Surrogate-model predictions

Q: What does ML-estimated HSE06 give for a complex of As in place of one Hf atom and a La_Hf substitution in HfO2 [Pca21]?
A: The Fermi-level-dependent binding energy at the host's own trapped hole's level is 0.46 eV.